ML estimates for known or invented materials:

When the (0001) surface of Hf2O in P-31m is calculated with ML-r2SCAN+rVV10, the specific surface energy is 2.05 J m⁻².

When the (110) surface of Co$_{4}$GeSi$_{7}$ in P$\bar{4}$3m, #215 is calculated with ML-r2SCAN, the specific surface energy is 1.53 J m⁻².

When the (001) surface of bismuth selenide (BiSe$_{2}$) in P2$_{1}$, #4 is calculated with ML-r2SCAN+rVV10, the specific surface energy is 0.35 J m⁻².

When the (30$\bar{3}$2) surface of Ti$_{3}$Pd$_{3}$Ge$_{2}$Si in P$\bar{6}$2m, #189 is calculated with ML-r2SCAN, the specific surface energy is 1.73 J m⁻².

When the (010) surface of rubidium potassium palladium arsenide (RbKPdAs) in Ama2, #40 is calculated with ML-r2SCAN+rVV10, the specific surface energy is 0.29 J m⁻².

When the (041) surface of manganese aluminum silicide (Mn$_{5}$Al$_{2}$Si$_{3}$) in Cmmm, #65 is calculated with ML-r2SCAN, the specific surface energy is 1.64 J m⁻².

When the (101) surface of UTeS in Pnma is calculated with ML-r2SCAN, the specific surface energy is 0.51 J m⁻².

We ran ML-r2SCAN on the (101) surface of iron indium nitride (Fe$_{5}$In$_{2}$N) in I4/mmm, #139 and found that its specific surface energy is 1.24 J m⁻².

We ran ML-r2SCAN on the (021) surface of Ni$_{6}$GaAl$_{5}$ intermetallic in Cmmm, #65 and found that its specific surface energy is 2.00 J m⁻².

When the (100) surface of thulium mercury sulfide (Tm$_{2}$HgS$_{4}$) in Pnma, #62 is calculated with ML-r2SCAN, the specific surface energy is 0.55 J m⁻².

We ran ML-r2SCAN on rhombohedral AgB3C3CuSc2(01-15) surface in R3 and found that its specific surface energy is 1.56 J m⁻².

We ran ML-r2SCAN+rVV10 on the (0001) surface of lithium plutonium chloride (LiPuCl$_{6}$) in P$\bar{3}$1m, #162 and found that its specific surface energy is 0.08 J m⁻².

We ran ML-r2SCAN+rVV10 on the (010) surface of Hf$_{4}$Sc$_{21}$Sn$_{7}$ intermetallic in Cm, #8 and found that its specific surface energy is 1.50 J m⁻².

When the (110) surface of CaIn$_{2}$Sn$_{2}$ intermetallic in Cmcm, #63 is calculated with ML-r2SCAN, the specific surface energy is 0.49 J m⁻².

When the (100) surface of Y$_{5}$BSe$_{4}$ in I4/m, #87 is calculated with ML-r2SCAN, the specific surface energy is 0.77 J m⁻².

When the (101) surface of Sb3TeSn6 in P21/m is calculated with ML-r2SCAN+rVV10, the specific surface energy is 0.46 J m⁻².

We ran ML-r2SCAN+rVV10 on the (103) surface of CdBe3Te4 in I-42m and found that its specific surface energy is 0.55 J m⁻².

We ran ML-r2SCAN on the (100) surface of ZrPtCa intermetallic in Cmcm, #63 and found that its specific surface energy is 1.03 J m⁻².

When the (021) surface of Sc5Rh2Ga4 in Pbam is calculated with ML-r2SCAN, the specific surface energy is 1.55 J m⁻².

We ran ML-r2SCAN on the (001) surface of Ta2P3 in I4/mmm and found that its specific surface energy is 0.72 J m⁻².

We ran ML-r2SCAN on the (010) surface of zirconium platinum phosphide (Zr$_{3}$PtP) in Cmcm, #63 and found that its specific surface energy is 1.80 J m⁻².

We ran ML-r2SCAN on the (11$\bar{2}$0) surface of lutetium rhodium boride (LuRh$_{4}$B) in P$\bar{3}$m1, #164 and found that its specific surface energy is 2.12 J m⁻².

When the (101) surface of BaSr$_{3}$Zr$_{4}$W$_{2}$S$_{20}$ in Pm, #6 is calculated with ML-r2SCAN, the specific surface energy is 0.33 J m⁻².

We ran ML-r2SCAN on the (221) surface of CaRh$_{4}$Sn$_{2}$ intermetallic in P4$_{2}$/mnm, #136 and found that its specific surface energy is 1.38 J m⁻².